| compound | symmetry | theory | reflectance dip wavelength [nm] |
|---|---|---|---|
| AlSn2Ca | Cmcm, No. 63 | ML-r²SCAN | 606 |